Machine-learning estimates, not calculations

HfO2 [Pca21, #29], migration of the Re interstitial, polar orthorhombic, +3 charge state
functional: surrogate r2SCAN
migration barrier: 2.83 eV